Properties predicted by machine learning for possibly hypothetical materials (not calculations):

Calculations on a lanthanum oxyfluoride (001)/cubic tin(100) junction, lattice match 2 with ML-r2SCAN+rVV10 (remark: this method failed a lab check) yield a work of interfacial separation of 0.67 J/m².